orthorhombic Ti3Mn2CoIr3Rh3 [#47] | ML-r²SCAN | ω_p 3.2 eV
CsRb3O2 [Pn-3m] | ML-r²SCAN+rVV10 | conduction-band effective mass 0.4 mₑ
junction between YScO3 and LaLuO3 grown on NaNbO3(001) | an ML model of a dielectric-dependent hybrid with spin–orbit coupling (remark: this method failed a lab check) | conduction band step from the first layer to the second layer 0.1 eV
Li2HgHfTe3Se [Cm], at 300 K | ML-r²SCAN+rVV10 | lattice thermal conductivity κ_pure of isotopically pure material 1.1 W/(m K)
WCaO3 [R3m], (11-20) surface | ML-r²SCAN | ionization potential 4.0 eV
Zr7MnO16 [P1] | ML-HSE06 | estimated band-gap energy 3.4 eV
orthorhombic NbGaSeO5 [#24] | ML-r²SCAN | m_h 4 mₑ
Os(10-10)/1L-InSe junction | ML-r²SCAN+rVV10 | unrelaxed separation energy per unit area 3.6 J m-2